Output of a DFT surrogate for possibly hypothetical materials.

crystal; symmetry; theory; adsorption energy E_ads of CO calculated with the HSE06 hybrid functional [eV]
LaPt2Ga3(11-3) slab; C2/m, #12; an ML model of the study of adsorption in HSE06 (starting from r²SCAN's structures); -0.99